Compound	Space group	Functional	Interband contribution to ε2 at 0.5 eV
Y2Ru4Pd3Ti	P-4m2, #115	ML-r2SCAN	73
InZn3PtB	I4/mcm, #140	ML-r2SCAN	40.1
Ca2Rh3In	P4/nmm, #129	ML-r2SCAN	49
SrPd9Al2	I41/amd	ML-r2SCAN	72
HfAlFeAg	C2/m, #12	ML-r2SCAN	60
La3Cu2Si4Rh5	Immm, #71	ML-r2SCAN	61
YAg3Zn8	Pm, #6	ML-r2SCAN	116
Ca2MgCoSn	P4/mmm	ML-r2SCAN	28.9
Ba2Ru2Rh2C	C2/m, #12	ML-r2SCAN	40.2
Ca2Pd4Ge3Cd	P-4m2, #115	ML-r2SCAN	82
Pd3AgAu2	P4/nmm	ML-r2SCAN	45.3
Sr2Pd3AuGe4	P-4m2	ML-r2SCAN	66
Ru3NbSn2C2	P3m1, #156	ML-r2SCAN	51
V3B2P	P63/mmc, #194	ML-r2SCAN	63
Mg3Ta3Ti4N9	I4mm, #107	ML-r2SCAN	59
Li2In8Ga12Cu3S15	Pmc21	ML-r²SCAN+rVV10	4.9
TiGa4Ni3MoPt9	P42/mmc, #131	ML-r2SCAN	53
CaMgPd2Sn4	Amm2, #38	ML-r2SCAN	56
Ba3Ni2Si7	Cmmm, #65	ML-r2SCAN	61
Hf4Sc8VAsSe2	P2/m, #10	ML-r²SCAN+rVV10	47
HfCo2Ag	P4mm	ML-r2SCAN	35.3
YZrNi10	Pmmm, #47	ML-r2SCAN	90
SrRhMgZn	Amm2	ML-r2SCAN	59
LiCaTaGe2Si	Fmmm	ML-r2SCAN	30.9